Values estimated by a neural network for materials that may not exist (not first-principles results):

We ran ML-r²SCAN on NbMg7HoLi14O17 (space group #14) (absolute temperature 300 K) and found that its lattice thermal conductivity κ_pure of isotopically pure material is 4.8 W/m·K.